Ag3Al4Au4Ir3Pd4 (Cmcm, #63) by ML-r2SCAN meta-GGA -> plasma frequency 4.1 eV
SrPd5Al7 (Imm2) by ML-r2SCAN meta-GGA -> plasma frequency 3.7 eV
LaPdCuIn (R3m) by ML-r2SCAN meta-GGA -> plasma frequency 4.7 eV
AsPt5Zr (P4/mmm, #123) by ML-r2SCAN meta-GGA -> plasma frequency 3.0 eV
Ga4NbV2 (I4/mmm, #139) by ML-r2SCAN meta-GGA -> plasma frequency 2.4 eV
CaPd2Zn9 (I41/amd) by ML-r2SCAN meta-GGA -> plasma frequency 4.0 eV
Fe6Ni5Tl (Cmmm, #65) by ML-r2SCAN meta-GGA -> plasma frequency 5.5 eV
Ca2Ni5Ga4 (Fmmm) by ML-r2SCAN meta-GGA -> plasma frequency 3.5 eV
LaRhCuGe2 (I-4m2) by ML-r2SCAN meta-GGA -> plasma frequency 4.5 eV
GaSc4Zn (P21/m, #11) by ML-r2SCAN meta-GGA -> plasma frequency 1.7 eV
CCo3GeHf6La2Si3 (Ama2, #40) by ML-r2SCAN meta-GGA -> plasma frequency 1.9 eV
WMo2Cr3 (Cmmm) by ML-r2SCAN meta-GGA -> plasma frequency 5.7 eV
AgGa3Al (Pmma) by ML-r2SCAN meta-GGA -> plasma frequency 7.1 eV
As4CrPt3Y2 (P-4m2, #115) by ML-r2SCAN meta-GGA -> plasma frequency 3.0 eV
IrNb2Ti (Ama2, #40) by ML-r2SCAN meta-GGA -> plasma frequency 4.0 eV
Nb2NiS2Se4 (C2/m, #12) by ML-r2SCAN+rVV10 -> plasma frequency 2.1 eV
La3N3Zn (P4/mmm, #123) by ML-r2SCAN meta-GGA -> r2SCAN plasma frequency 3.2 eV
Sr2Ge3Pt (Pmm2) by ML-r2SCAN meta-GGA -> plasma frequency 3.4 eV
YAl3Sn3 (R-3) by ML-r2SCAN, from the Fermi surface -> directionally averaged Drude plasma energy 2.7 eV
Ca24In8Pt7Sc6 (Pmmm, #47) by ML-r2SCAN meta-GGA -> plasma frequency 1.6 eV
Au3Sc5 (P4/mmm, #123) by ML-r2SCAN meta-GGA -> plasma frequency 3.5 eV
Ru3ScTi2 (P4/mmm, #123) by ML-r2SCAN meta-GGA -> plasma frequency 5.3 eV
Al9Au2Y3 (Immm, #71) by ML-r2SCAN meta-GGA -> plasma frequency 3.4 eV
Co2ZnGa (Pm) by ML-r2SCAN meta-GGA -> plasma frequency 3.7 eV
CaY4Zr5 (P21/m, #11) by ML-r2SCAN meta-GGA -> plasma frequency 1.9 eV
Zr6Cu7SiRh4 (Ima2) by ML-r2SCAN meta-GGA -> plasma frequency 2.5 eV
AgAl2LaSi (Imm2, #44) by ML-r2SCAN meta-GGA -> plasma frequency 3.0 eV
CoNi5Pt10Sc4 (I4/mmm, #139) by ML-r2SCAN meta-GGA -> plasma frequency 3.6 eV
B7Sc3W (Cmcm, #63) by ML-r2SCAN meta-GGA -> plasma frequency 1.9 eV
LuIr2Cu2 (I4/mmm) by ML-r2SCAN meta-GGA -> plasma frequency 4.1 eV
Au6ScZr (P4/mmm, #123) by ML-r2SCAN meta-GGA -> plasma frequency 4.6 eV
SrNiIrRe2 (I-4m2) by ML-r2SCAN meta-GGA -> plasma frequency 3.8 eV